According to ML-r2SCAN, high-pressure cesium pentaborate has a hole mass of 9.0 m_e. According to ML-r²SCAN with HSE06 band edges, TiNi3 on AlN(0001) (remark: this method failed a lab check) has an electron barrier of 3.11 eV. At the ML-r2SCAN level, the monoclinic CoTi<sub>2</sub>WN<sub>5</sub> (11-1) surface (Cm, monoclinic) shows a work function of 4.48 eV. At the ML-r²SCAN+rVV10 level, amorphous Si-Te-Se (22 at.% Te and 21 at.% Se, balance Si) (remark: a learned potential made the glass) shows a density of 3.56 g/cm³. According to ML-r2SCAN, the orthorhombic Sc<sub>2</sub>CuGe<sub>10</sub> (201) surface (Pbam, orthorhombic) has a work function of 4.38 eV. At the ML-RPBE level, the (311) surface of AgCr2Te4 (Fd-3m) shows an adsorption energy of COOH by RPBE of -0.20 eV. At the ML-r2SCAN level, a film of ErAu<sub>2</sub> on H-terminated diamond (110) shows an interface energy of 0.06 J/m². According to ML-r2SCAN, orthorhombic Sr<sub>3</sub>Mg<sub>3</sub>SbAs<sub>2</sub>P (P2<sub>1</sub>2<sub>1</sub>2, orthorhombic) has a formation energy of -1.15 eV/atom. At the ML-RPBE level, the tetragonal Lu<sub>2</sub>Cu<sub>3</sub>Ga<sub>5</sub> (113) surface (P-4m2, tetragonal) shows an adsorption energy of H by RPBE of -0.25 eV. According to ML-r2SCAN, Pb-doped Ag at 400 K has a free energy of segregation to grain boundaries of -0.34 eV. At the ML-r²SCAN+rVV10 with HSE06 band edges level, a TlBr (110)/SrSb<sub>2</sub>O<sub>6</sub> (11-20) junction shows a valence offset (film less substrate) of 2.26 eV. At the ML-r²SCAN+rVV10 level, the Mg_Sn–Sn_Mg double antisite in orthorhombic MgSnSe<sub>3</sub> (Pnma, orthorhombic) (charge: 0) shows an energy to exchange two nearby atoms of 0.66 eV. At the ML-HSE06 level, promethium at the cadmium position in cubic CdS (cadmium sulfide) (F-43m, cubic) (remark: further charges may be stable; 4f levels left out) shows a transition level above valence band (+1/0) of 2.09 eV. At the ML-r2SCAN level, the (111) surface of CoAl3O6 (Pc) shows an ionization energy of 6.33 eV. At the ML-r²SCAN+rVV10 with HSE06 band edges level, Sn (100) deposited on CaSnO<sub>3</sub> (001) shows an electron barrier of 0.67 eV. According to ML-r²SCAN+rVV10, arsenene monolayer in contact with Pb (111) has a unrelaxed work of separation of 0.41 J/m². According to ML-RPBE, the (0001) surface of RuPt (P-3m1) has an adsorption energy of O by RPBE of 1.86 eV. At the ML-GW (G0W0 from r²SCAN) level, tetragonal Zn<sub>2</sub>Te<sub>10</sub>Mo<sub>6</sub>Se<sub>3</sub>S (P-4m2, tetragonal) shows an estimated band gap of 0.82 eV. At the ML-r²SCAN+rVV10 with HSE06 band edges level, TiO<sub>2</sub> (101) (P4<sub>2</sub>/mnm) contacted by ZrRu (110) (remark: this method failed a lab check) shows an electron barrier of 0.50 eV. According to ML-r²SCAN+rVV10 with HSE06 band edges, SrZn<sub>2</sub>P<sub>2</sub> (0001) contacted by Zn (0001) (remark: this method failed a lab check) has an electron barrier of 0.80 eV. According to an ML model of a dielectric-dependent hybrid + spin-orbit coupling, β-Al0.25In0.25Ga1.5O3/β-AlGaO3 on β-In0.25Ga1.75O3(010) (remark: this method failed a lab check) has an electron barrier from the first layer into the second of 1.00 eV. According to ML-r²SCAN on a learned potential's paths, Fe<sub>i</sub> diffusion in cubic Fe<sub>3</sub>Cu (Pm-3m, cubic) (path: the easiest) has a migration barrier of 0.28 eV. At the ML-r²SCAN with HSE06 band edges level, SrVO3 on Ga2AsP(001) (remark: this method failed a lab check) shows an electron barrier of 1.15 eV. At the ML-r2SCAN level, Pa2Fe3Co (R-3m) shows a shear modulus of 43.7 GPa. According to ML-HSE06, rhombohedral Ca<sub>2</sub>La<sub>2</sub>PdRh (R-3m, rhombohedral) has an estimated band gap of 0.00 eV. According to ML-r²SCAN+rVV10, tetragonal ZrO<sub>2</sub> (001)/c-BN (100) (remark: this method failed a lab check) has a work of separation of 4.60 J/m². At the ML-r²SCAN with HSE06 band edges level, a film of VRh<sub>3</sub> on InAlP<sub>2</sub> (110) (remark: this method failed a lab check) shows an electron barrier of 1.10 eV. According to ML-r2SCAN, Y6V2Ga15Ru15 (Cmmm) has a bulk modulus of 155 GPa. According to ML-r²SCAN+rVV10, the trigonal PrIrBr (0001) surface (P-3m1, trigonal) has a work function of 4.82 eV. At the ML-r2SCAN level, SrLa3P2F2 (P1) shows an estimated band gap of 0.00 eV. At the ML-r2SCAN level, orthorhombic Nb<sub>2</sub>Ni<sub>3</sub>Ir<sub>4</sub>Rh<sub>6</sub> (Pnma, orthorhombic) shows a plasma frequency of 3.52 eV. According to ML-r²SCAN with HSE06 band edges, a film of Zr<sub>3</sub>In on AlAs (110) (remark: this method failed a lab check) has an electron barrier of 0.59 eV.